Rh6Ir2Pt [C2/m] by ML-r²SCAN => formation enthalpy 0.00 eV atom⁻¹
Si(100) covered by Ta5As4, with interfacial Ag by ML-r2SCAN with HSE06 band edges (remark: this method failed a lab check) => ΦBn 0.52 eV